compound	symmetry	case	theory	surface energy [J/m2]
TbErAl2Ir2	R3m	(41-50) surface	ML-r²SCAN	1.51
SnLi4O4 (021)	P21/c, #14	-	ML-r²SCAN	0.78
In4BeAl3O2	P-6m2	(10-13) surface	ML-r²SCAN	0.48
Ir3Y7 (10-10)	P63mc, #186	-	ML-r²SCAN	1.06
AgBa6S5 (10-1)	C2/m, #12	-	ML-r2SCAN+rVV10	0.45
Pd3Ga2GeAu3 (121)	Pcca, #54	-	ML-r²SCAN	0.94
CoCuSr2N2 (111)	Pmmm, #47	-	ML-r²SCAN	1.11
Cd3AsI2Br (100)	Pm, #6	-	ML-r2SCAN+rVV10	0.26